ML estimates for real and hypothetical materials (not first-principles results).

ML-r2SCAN meta-GGA run on MgZn2P2 (P-3m1) finished: static dielectric constant κ = 25